Surrogate-model predictions

cobalt [P63/mmc], vacancy-mediated vanadium diffusion on the Co sublattice, hcp / surrogate r2SCAN / migration barrier 0.8 eV
zircon (ZrSiO4), Ti on the Zr sublattice as a nearest neighbour of substitutional Mn on the Si site / surrogate HSE06 / binding energy of the complex formed via Mn_Si(+2) + Ti_Zr(0) → Mn_Si–Ti_Zr(+2) 0.21 eV
molybdenite (MoS2) [P63/mmc], F_S substitution paired with a sodium atom occupying a molybdenum site / ML-predicted HSE06 / complex binding energy, F_S(0) + Na_Mo(-2) → F_S–Na_Mo(-2) 2.33 eV
α-Al2O3, Ga on Al's site next to Nb on Al's site / ML-estimated HSE06 / reaction energy gain for Ga_Al(0) + Nb_Al(-1) → Ga_Al–Nb_Al(-1) 0.34 eV
CaF2 [Fm-3m], interstitial F atom next to C on the F sublattice / ML-HSE06 / binding energy with pair and constituents neutral 5.21 eV
anatase TiO2, interstitial Ni atom and Ag occupying one Ti site side by side / ML-HSE06 / stabilization energy of the pair in Ag_Ti(-3) + Ni_i(+2) → Ag_Ti–Ni_i(-1) 1.07 eV
HfZrO4 [Pc], interstitial Zr atom paired with the P-on-Hf substitution at nearest-neighbour distance, an ordered alloy / surrogate HSE06 / binding energy for P_Hf(+1) + Zr_i(+4) → P_Hf–Zr_i(+5) 0.82 eV
wurtzite BeO, complex of Te on the O site and Zr substituting for Be / ML-HSE06 / binding energy (positive if they attract) (Te_O(0) + Zr_Be(-2) → Te_O–Zr_Be(-2)) 2.22 eV